Machine-learning estimates, not calculations

{"formula": "HfSe₃(001) (P2₁/m) covered by Ag₂O₃(110) (Fdd2)", "xc": "ML-estimated r2SCAN+rVV10", "work of separation [J/m²]": 0.92}
{"formula": "Pm-3m TiRu(100) on Pm-3m TiIr3(110)", "xc": "ML-estimated r2SCAN+rVV10", "work of separation [J/m²]": 5.9}
{"formula": "RbO(001) (Immm) covered by Au(110) (Fm3̄m)", "xc": "ML-estimated r2SCAN+rVV10", "remark": "this method failed a lab check: work of separation", "work of separation [J/m²]": 0.59}
{"formula": "MoO₂(010)–NiAl(110) interface", "xc": "ML-estimated r2SCAN+rVV10", "remark": "this method has passed no lab check, and failed one on pairs that react", "work of separation [J/m²]": 1.2}